| compound | space group | method | effective hole mass [m_0] |
|---|---|---|---|
| monoclinic Ta12MoO33 | C2, No. 5 | ML-r2SCAN+rVV10 | 6.6 |
| monoclinic HgTi2I6 | C2/m, No. 12 | ML-r2SCAN+U+rVV10 | 1.65 |